Rough figures, taken from calculations and perturbed at random

Task: estimate the approximate HSE06 result for zirconium at an indium site beside a fluorine atom occupying an oxygen site in bixbyite In2O3 (space group Ia-3).
Answer: neutral complex dissociation energy -0.35 eV

Q: What does approximate HSE give for vanadium on the silicon site next to a silicon antisite on the carbon site in 4H-SiC?
A: The binding energy (positive if they attract) (Si_C(0) + vanadium_Si(+1) → Si_C–vanadium_Si(+1)) is 1.08 eV.

Q: What does approximate HSE06 give for F at a site normally held by O and the S-on-O substitution on neighbouring sites in monoclinic HfO2 (remark: a level of F_O–S_O may be missing)?
A: The neutral-state association energy is 0.09 eV.

Task: estimate the approximate HSE06 result for the 1NN complex of a single Ge atom replacing Ga with the F_N substitutional defect in wurtzite GaN.
Answer: energy gain upon F_N(+2) + Ge_Ga(+1) → F_N–Ge_Ga(+3) -1.86 eV

Task: estimate the approximate HSE06 result for Zr substituting for Al immediately neighbouring the F-on-O substitution in corundum (Al2O3).
Answer: energy gain upon F_O(+1) + Zr_Al(-1) → F_O–Zr_Al(0) 1.42 eV

Task: estimate the approximate HSE06 result for the nearest-neighbour configuration of the B-on-Si substitution and a single Al atom replacing Si in α-quartz SiO2 (remark: the host may rearrange around Al_Si–B_Si(0)).
Answer: binding energy (positive if they attract) (between neutral defects) 1.14 eV

Task: estimate the approximate HSE06 result for the first-neighbour pair formed by Si at a site normally held by Zr and substitutional Y on the Zr site in monoclinic ZrO2 (remark: the host may rearrange around Si_Zr–Y_Zr(+1)).
Answer: binding energy associated with Si_Zr(+1) + Y_Zr(0) → Si_Zr–Y_Zr(+1) 0.61 eV